Machine-learning estimates, not calculations

Fm-3m CaTe(100) on Fm-3m CaSe(100) by ML-predicted r2SCAN+rVV10 => work of separation 0.33 J/m²
hexagonal AuSn(10-10)/rhombohedral Ni3Se2(10-11) by ML-predicted r2SCAN+rVV10 => work of separation 1.04 J/m²
Mo-terminated Mo3Si(110)–Zn(0001) interface by ML-predicted r2SCAN+rVV10 (remark: this method has passed no lab check, and failed one on pairs that react) => work of separation 3.77 J/m²
hexagonal Sc2O2S(0001)/trigonal Pd3P2S8(0001) by ML-predicted r2SCAN+rVV10 => work of separation 0.14 J/m²
D03 LaMg3(100)/tetragonal Ta2B(001) by ML-predicted r2SCAN+rVV10 => work of separation 2.52 J/m²
Immm RbO(013) on Fm-3m CaF2(110) by ML-predicted r2SCAN+rVV10 => work of separation 0.17 J/m²
hexagonal HfB2(10-11)/rhombohedral GaF3(10-14) by ML-predicted r2SCAN+rVV10 (remark: this method failed a lab check: work of separation) => work of separation 1.84 J/m²
Fm-3m Ar(100) on F-43m AlSb(110) by ML-predicted r2SCAN+rVV10 => work of separation 0.13 J/m²
monoclinic Ga2O3(100)/cubic CdS(110) by ML-predicted r2SCAN+rVV10 => work of separation 0.53 J/m²
tetragonal Bi2O2Se(101)/orthorhombic LaAsTe(001) by ML-predicted r2SCAN+rVV10 => work of separation 0.84 J/m²
L12 NbIr3(100)/monoclinic CuAl(10-1) by ML-predicted r2SCAN+rVV10 => work of separation 5.36 J/m²
B2 ErMg(100)/hexagonal LaSeF(10-10) by ML-predicted r2SCAN+rVV10 (remark: this method failed a lab check: work of separation) => work of separation 1.69 J/m²
CsCl-type HoHg(111)/C15 YPt2(111) by ML-predicted r2SCAN+rVV10 => work of separation 3.75 J/m²
orthorhombic V6Si5(110)/C40 TaGe2(0001) by ML-predicted r2SCAN+rVV10 => work of separation 3.49 J/m²
fcc Co(111)/rock-salt InTe(111) by ML-predicted r2SCAN+rVV10 => work of separation 1.78 J/m²
L12 ThRh3(111)/tetragonal Ta5Ge3(101) by ML-predicted r2SCAN+rVV10 => work of separation 4.27 J/m²